Machine-learning estimates for known or invented materials (not calculations)

[ML-r2SCAN+rVV10 and r2SCAN] hexagonal Ag3 Cd1 Cl10 K2 Ru1 in P6₃/m: hole Frohlich coupling = 5.1
[ML-DFT-r2SCAN] orthorhombic Ag3 Hg1 Y4 in Pmm2: lowest plasmon = 11.4 eV
[ML-DFT-HSE06] CsRbSb5Se2N5O4 in P-4: reflectance below the gap = 0.121
[ML-DFT-r2SCAN] Sc3TiS6 in P6322, neutral Sc vacancy, Sc-rich: change of net moment = -1.63 μB